| compound | symmetry | case | theory | remark | result |
|---|---|---|---|---|---|
| Mg8O56P15 | P1 | - | ML-hybrid DFT (HSE06) | - | predicted band-gap energy 1.46 eV |
| ordered BaGa0.5Al0.5 (11-20) surface | R3m | - | ML-DFT (r2SCAN) | - | surface energy 0.48 J m⁻² |
| magnesium orthostannate (311) surface | Fd-3m | - | ML-DFT (r2SCAN) | - | ionisation energy 5.88 eV |
| Al3Mg26Pt8 | P-62m | - | ML-DFT (r2SCAN) | - | free-carrier plasma frequency 4.04 eV |
| CaCO3(10−14) (calcite type)–Mo(110) interface | - | - | ML-r2SCAN+rVV10 | this method failed a lab check | ideal work of separation (W_sep) 0.86 J m⁻² |
| GaS | I4/mcm | (110) surface | ML-r2SCAN+rVV10 | - | ionisation energy 5.22 eV |
| Na4MgAlAs3 | P21/c | - | ML-DFT (r2SCAN) | - | optical dielectric constant 6.83 |
| amorphous As0.51Se0.35Ti0.14 | - | - | ML-r2SCAN+rVV10 | a learned potential made the glass | density (d) 4.53 g/cm^3 |
| ordered Zr0.75Ti0.25SnO3 (01-18) surface | R3m | - | ML-DFT (r2SCAN) | - | surface energy 0.90 J m⁻² |
| amorphous SnGaInOx (Sn:Ga:In = 67:27:6) | - | - | ML-r2SCAN+rVV10 | a learned potential made the glass | Young's modulus E 130 GPa |
| Ir2PtZn | Cm | - | ML-DFT (r2SCAN) | - | free-carrier plasma frequency 4.59 eV |
| amorphous Te0.49As0.24Se0.2Sb0.07 | - | - | ML-r2SCAN with HSE06's shift | a learned potential made the glass; this method failed a lab check | predicted Tauc gap energy ET 0.78 eV |
| chromic anhydride | R3 | temperature: 300 | ML-DFT (r2SCAN) | - | r2SCAN-BTE orientationally averaged lattice thermal conductivity at 300 K in the isotopically pure limit 1.71 W m-1 K-1 |
| Ge/Si0.78125Ge0.21875 on Ge(110) | - | - | ML-HSE06 + spin-orbit coupling | this method failed a lab check | conduction band offset (second layer relative to the first layer) -0.33 eV |
| cubic ScPdSb(110) with a pyrochlore-type La2Zr2O7(110) overlayer | - | - | ML-r2SCAN+rVV10 with HSE06 band edges | - | valence band offset (film relative to the substrate) -4.00 eV |
| amorphous Ge15Si18Se26Te41 | - | - | ML-r2SCAN+D3 | a learned potential made the glass | form. energy -0.09 eV atom⁻¹ |
| As2CuGa3Te2 | P-4m2 | Si atom occupying an As lattice site, in the growth limit that most favours this defect | ML-r2SCAN+rVV10 with HSE06 band edges | further charges may be stable | formation energy ΔEf with the Fermi level at the center of the bandgap 0.29 eV |
| La3Pd8Sb8Sc3 | I-43m | - | ML-DFT (r2SCAN) | - | predicted band-gap energy 0.10 eV |
| BaxPb1−xZrO3 (x = 0.5)/BaxPb1−xSnO3 (x = 0.5) heterojunction, coherently strained to (001)-oriented LaInO3 | - | - | an ML model of a dielectric-dependent hybrid + spin-orbit coupling | this method failed a lab check | conduction band offset (second layer relative to the first layer) -1.98 eV |
| Pnma GdScO3(001) on P21/c XeF4(10-2) | - | - | ML-r2SCAN+rVV10 with HSE06 band edges | 4f levels left out | valence band offset (film relative to the substrate) 1.03 eV |
| CaHfGe2SeS6 | P-1 | - | ML-r2SCAN+rVV10 | - | shear modulus G 17.3 GPa |
| Ga2TiSe5 | P-1 | (001) surface | ML-r2SCAN+rVV10 | - | ionisation energy 5.84 eV |
| Cl7Mo2O2Tl | P-1 | - | ML-r2SCAN+U | - | effective mass of holes 7.5 m0 |
| Sr8Sc3N8 | C2/m | (201) surface | ML-DFT (r2SCAN) | - | workfunction 2.49 eV |
| Al3RhY2 | P6_3/mmc | Al hopping between interstitial positions, path: the easiest | ML-r2SCAN on a learned potential's paths | - | migration energy barrier 0.79 eV |
| amorphous Co0.69B0.26Si0.05 | - | - | ML-DFT (r2SCAN) | a learned potential made the glass | density (d) 7.96 g/cm^3 |
| Y8Ag3RuRh4 | Pmmm | - | ML-DFT (r2SCAN) | - | shear modulus G 33.9 GPa |
| Hf2N3Y | C2/m | - | ML-DFT (r2SCAN) | - | room-temperature resistivity 15.3 μΩ-cm |
| amorphous aluminum boron yttrium lanthanum oxynitride (Al0.61B0.24Y0.12La0.03O0.659N0.561) | - | - | ML-r2SCAN+rVV10 | a learned potential made the glass | density (d) 3.38 g/cm^3 |
| amorphous Sc62Hf30Y8 oxide | - | - | ML-DFT (r2SCAN) | a learned potential made the glass | dielectric constant κ (static) 20.1 |
| Zr12In3Sb | Pmmm | - | ML-DFT (r2SCAN) | - | room-temperature resistivity 78 μΩ-cm |
| Hf4O24RbSb2Sm3Te2 | P-3 | - | ML-DFT (r2SCAN) | - | bulk modulus K 93 GPa |